Sc$_2$Ti$_6$Nb$_3$W$_9$C$_{18}$ [Pmc2$_1$] by ML-r2SCAN → formation energy -0.57 eV/atom
Ba3ZnInW3N5 [P-4m2], neutral N vacancy, N-rich by ML-r²SCAN+rVV10 → E$_{form}$ 3.26 eV
Ta$_4$GeN$_3$ [P6$_3$/mmc], (10$\bar{1}$0) surface plane by ML-r2SCAN → F adsorption energy (r2SCAN) -2.00 eV
CdGeP$_2$ [I$\bar{4}$2d], H interstitial defect by ML-HSE06 (remark: further charges may be stable) → donor level (+1/0) above E$_v$ 1.39 eV
ordered Sr$_3$Sb$_{1.5}$As$_{0.5}$ [P2$_1$/c], (0 0 1) surface plane by ML-r²SCAN+rVV10 → γ$_{surf}$ 0.63 J m-2
CuAlTeSe [Cc], Se migration by the interstitial mechanism, path: the easiest by ML-r²SCAN+rVV10 on a learned potential's paths → migration barrier E$_m$ 0.46 eV
CdGe$_2$SbAs$_3$ [C2], N substitutional on As by ML-r²SCAN+rVV10 with HSE06 band edges (remark: further charges may be stable) → acceptor ionization energy (0/-1) 0.61 eV
RbAcO2 [R-3m] by ML-r²SCANh → electronic part of the relative permittivity (ε$_{el}$) 3.33